* aluminum iron cobalt arsenide (Al8Fe2Co3As6) (#25): ML-DFT-PBEsol bulk modulus K 124 GPa
* MgGaBiSnN4 (#82): ML-DFT-r2SCAN shear modulus of elasticity 51 GPa
* Dy2SbPo(0 1 0) surface (#59): ML-DFT-r2SCAN γ_surf 0.5 J m-2
* Na4Li3YAg8Cl16 (P1): ML-r2SCAN+rVV10 electron effective mass m* 0.5 mₑ
* KRb7W4O8F16 (#13): ML-DFT-HSE06 estimated VBM–CBM gap 5.2 eV
* stack of two CuBiP2S6 monolayers: ML-r2SCAN+rVV10 (remark: this method failed a lab check) ideal work of separation 0.27 J m-2
* cubic FeCo(110)/orthorhombic Bi2TeO6(010) contact: ML-r2SCAN+rVV10 with HSE06 band edges (remark: this method failed a lab check) Schottky barrier to the conduction band 0.3 eV
* titanium niobium oxide (TiNbO4) (#7), (0 1 0) surface: ML-DFT-r2SCAN work function 4.2 eV
* In0.5Ga0.5As0.25P0.75/AlSb0.125P0.875 heterostructure grown on GaAs(110): ML-HSE06 with spin–orbit coupling (remark: this method failed a lab check) electron barrier from In0.5Ga0.5As0.25P0.75 into AlP0.875Sb0.125 -0.2 eV
* fcc As, dilute-limit Te incorporation: ML-DFT-r2SCAN impurity solution energy relative to its pure element 0.3 eV
* amorphous Zn37Zr34Co29 oxynitride with 28% N: ML-r2SCAN+rVV10 (remark: a learned potential made the glass) Young's modulus E 113 GPa
* Ni6GaTe8Br3 (#164): ML-r2SCAN+rVV10 enthalpy of formation -0.3 eV/atom
* Sc8ZnRh2 intermetallic (#12): ML-DFT-r2SCAN estimated VBM–CBM gap 0.0 eV
* amorphous Ti49Zr20Ta17Al14 oxide: ML-r2SCAN+rVV10 (remark: a learned potential made the glass) per-atom formation energy -3.3 eV/atom
* MgNb8I2O19 (#6): ML-DFT-r2SCAN valence-band hole effective mass 4 mₑ
* Hf7Al3Zn7In9N26 (#2): ML-DFT-r2SCAN isotropic average of the lattice thermal conductivity tensor at 300 K without isotopic disorder (phonon Boltzmann equation, r2SCAN meta-GGA) 9 W/(m K)
* amorphous Al53Si34Ti8Hf5 oxide: ML-r2SCAN with HSE06's shift (remark: a learned potential made the glass; this method failed a lab check) estimated optical band gap Eg from the Tauc plot 4.5 eV
* ZrMnV2Si (I4/mmm): ML-DFT-r2SCAN shear modulus of elasticity 76 GPa
* TaPd2 on CdSe(10-10): ML-DFT-r2SCAN γ_int 0.8 J m-2
* Y3B2Pt4(1 0 0) surface (#71): ML-r2SCAN+rVV10 work function 3.7 eV
* Si0.5Ge0.5/Si0.75Ge0.25 on In0.875Al0.125As(001): ML-HSE06 with spin–orbit coupling (remark: this method failed a lab check) electron barrier from Si0.5Ge0.5 into Si0.75Ge0.25 -0.1 eV
* K16LiMgCo8Mn6H48 (#225): ML-r2SCAN+rVV10 estimated VBM–CBM gap 0.0 eV
* BaAuGa intermetallic (#198): ML-DFT-r2SCAN shear modulus of elasticity 17 GPa
* chalcopyrite MgGeAs2, manganese dopant on a germanium site (Mn_Ge): an ML model of the study of a defect (r2SCAN, against HSE06's band edges) (remark: further charges may be stable) defect formation energy at mid-gap under the most favorable growth conditions 1.1 eV